Learned estimates of DFT results for real and hypothetical materials (not calculations)

ML-r²SCAN predicts that the (111) surface of Co5Ni3 in Pn-3m has an electron work function of 4.9 eV.
ML-HSE06+D3 predicts that Au₂HgAsSe₃Te in Cm has a formation energy per atom of 0.0 eV atom⁻¹.
ML-r²SCAN gives the (31-1) surface of Zn5Si2 in C2/m an E_surf of 0.6 J/m2.
ML-r²SCAN predicts that V4SiNi6Sn3Mo2 in Fmm2 has a Drude plasma energy ħΩ_p of 1.7 eV.